Estimates for ideal, clean interfaces

With estimated r2SCAN+rVV10, we obtain for Fe3Al(111) on top of GaAs(111)B (remark: this method failed a lab check: work of separation) a work of separation W_sep of 2.77 J m-2.

Calculations on HoHg(111) on top of TiH2(112) with estimated r2SCAN+rVV10 yield a work of separation W_sep of 2.19 J m-2.

Calculations on Cmcm LaRh(010) on I-42d CuInSe2(110) with estimated r2SCAN+rVV10 (remark: this method failed a lab check: work of separation) yield a work of separation W_sep of 1.37 J m-2.

Calculations on TiB(101) on top of LaCuO2(01-12) with estimated r2SCAN+rVV10 (remark: this method failed a lab check: work of separation) yield a work of separation W_sep of 2.4 J m-2.

With estimated r2SCAN+rVV10, we obtain for TiAl(001) on top of BiInO3(010) (remark: this method failed a lab check: work of separation) a work of separation W_sep of 4.15 J m-2.

Calculations on ZnTe(110) on top of Ge3N4(10-10) with estimated r2SCAN+rVV10 yield a work of separation W_sep of 1.41 J m-2.

Calculations on Fm-3m Cu(110) on Fd-3m ZnAl2S4(110) with estimated r2SCAN+rVV10 (remark: this method failed a lab check: work of separation) yield a work of separation W_sep of 1.35 J m-2.

With estimated r2SCAN+rVV10, we obtain for SrTl(111) on top of LaRhO3(110) (remark: this method failed a lab check: work of separation) a work of separation W_sep of 2.56 J m-2.

With estimated r2SCAN+rVV10, we obtain for IrO2(110) on top of MnGa(001) a work of separation W_sep of 4.32 J m-2.

Calculations on Pm-3n W(100) on P-31m CdAs2O6(10-10) with estimated r2SCAN+rVV10 (remark: this method failed a lab check: work of separation) yield a work of separation W_sep of 4.62 J m-2.

With estimated r2SCAN+rVV10, we obtain for CuAl2(101) on top of TbHg(110) a work of separation W_sep of 2.18 J m-2.

Calculations on P6/mmm VB2(10-12) on C2/m CuAl(001) with estimated r2SCAN+rVV10 yield a work of separation W_sep of 3.66 J m-2.

With estimated r2SCAN+rVV10, we obtain for Nb3Se4(10-10) on top of LuRh2(100) a work of separation W_sep of 2.07 J m-2.

With estimated r2SCAN+rVV10, we obtain for PdF4(100) on top of rhombohedral MoS2(0001) a work of separation W_sep of 0.71 J m-2.

Calculations on C2/m Ni3Sn4(001) on Pm-3m NiAl(111) with estimated r2SCAN+rVV10 yield a work of separation W_sep of 2.64 J m-2.

With estimated r2SCAN+rVV10, we obtain for Ta3S2(010) on top of ScGe2(021) a work of separation W_sep of 0.63 J m-2.

Calculations on Cu3Au(111) on top of ZrMo2(111) with estimated r2SCAN+rVV10 yield a work of separation W_sep of 3.88 J m-2.

With estimated r2SCAN+rVV10, we obtain for CuNbO3(110) on top of NaI(100) a work of separation W_sep of 0.56 J m-2.

Calculations on InP(110) on top of Lu2Ti2O7(110) with estimated r2SCAN+rVV10 yield a work of separation W_sep of 0.65 J m-2.

Calculations on Fddd TiSi2(001) on P63/mmc Ti2AlC(0001) with estimated r2SCAN+rVV10 yield a work of separation W_sep of 4.31 J m-2.

Calculations on BaMg2Bi2(0001) on top of CdGeAs2(110) with estimated r2SCAN+rVV10 yield a work of separation W_sep of 0.72 J m-2.

With estimated r2SCAN+rVV10, we obtain for the Pb-terminated PbTiO3(100)/Mo(110) interface (remark: this method failed a lab check: a work of adhesion's change between two substrates) a work of separation W_sep of 1.18 J m-2.

Calculations on Pm-3m LuMg(110) on I4/m Hf5Te4(110) with estimated r2SCAN+rVV10 yield a work of separation W_sep of 1.67 J m-2.

Calculations on Al4C3(0001) on top of MgAl2Se4(0001) with estimated r2SCAN+rVV10 yield a work of separation W_sep of 0.31 J m-2.